Within ML-r2SCAN+rVV10 with HSE06 band edges, the 1T-TaSe2/PbI2 monolayer contact (remark: this method failed a lab check) is found to have an electron barrier of 0.7 eV. the CuZn(110)/ZrNCl monolayer contact was studied in ML-r2SCAN+rVV10 with HSE06 band edges (remark: this method failed a lab check), where its electron barrier equals 0.3 eV. the IrO2(110)/Bi2Te3 monolayer contact was studied in ML-r2SCAN+rVV10 with HSE06 band edges (remark: this method failed a lab check), where its electron barrier equals -0.3 eV. the RhTe2/MoSSe monolayer (Se side down) contact was studied in ML-r2SCAN+rVV10 with HSE06 band edges (remark: this method failed a lab check), where its electron barrier equals 1.2 eV.